Properties predicted by machine learning for materials that may not exist:

When KEuO2 (R-3m) is calculated with ML-r2SCAN meta-GGA, the average phonon wavenumber is 231 cm^-1.
We ran ML-r2SCAN meta-GGA on C10H9I3N2 (#2) and found that its r²SCAN energy gap without spin-orbit interaction is 1.6 eV.